Predictions of a model fitted to DFT for known or invented materials (not simulated directly)

Calculations on a neutral uranium vacancy (V_U) in U4AgIn3 [No. 123] with ML-r2SCAN meta-GGA yield a change in net spin moment caused by a single vacancy of 2.629 μ_B.